Estimated by a model fitted to DFT

We ran estimated r2SCAN+rVV10 on orthorhombic PtSi(100) on a fcc Ac(100) substrate and found that its work of separation W_sep is 2.76 J/m².

When rhombohedral MoS2(0001) on an orthorhombic Ba2ZnAs2(010) substrate is calculated with estimated r2SCAN+rVV10, the work of separation W_sep is 0.52 J/m².

We ran estimated r2SCAN+rVV10 on cubic TmAu(110) on an orthorhombic BiTi8O7(010) substrate and found that its work of separation W_sep is 2 J/m².

We ran estimated r2SCAN+rVV10 on hexagonal Ti(10-10) on a hexagonal Pd2Ge(11-21) substrate and found that its work of separation W_sep is 4.11 J/m².

When cubic ZrN(100) on a cubic InSb(100) substrate is calculated with estimated r2SCAN+rVV10 (remark: this method failed a lab check: work of separation), the work of separation W_sep is 1.24 J/m².

When tetragonal Ti4O5(101) on a tetragonal WSi2(110) substrate is calculated with estimated r2SCAN+rVV10, the work of separation W_sep is 3.46 J/m².

We ran estimated r2SCAN+rVV10 on hexagonal ZrNi3(10-10) on a bcc Mo(111) substrate and found that its work of separation W_sep is 4.33 J/m².

When the Hf-terminated SrHfO3(010) (orthorhombic perovskite type)/Pb(001) interface is calculated with estimated r2SCAN+rVV10 (remark: this method failed a lab check: a work of adhesion's change between two substrates), the work of separation W_sep is 0.63 J/m².

When tetragonal MnIr(112) on a rhombohedral InF3(10-14) substrate is calculated with estimated r2SCAN+rVV10 (remark: this method failed a lab check: work of separation), the work of separation W_sep is 1.99 J/m².

When α-Ti3SiC2(0001) on a rhombohedral Ni3S2(10-11) substrate is calculated with estimated r2SCAN+rVV10, the work of separation W_sep is 3.9 J/m².

When Pm-3m YZn(111) on Fd-3m C(111) is calculated with estimated r2SCAN+rVV10 (remark: this method failed a lab check: work of separation), the work of separation W_sep is 4.1 J/m².

We ran estimated r2SCAN+rVV10 on cubic YSe(100) on a chalcopyrite MgGeP2(101) substrate (remark: this method failed a lab check: work of separation) and found that its work of separation W_sep is 0.99 J/m².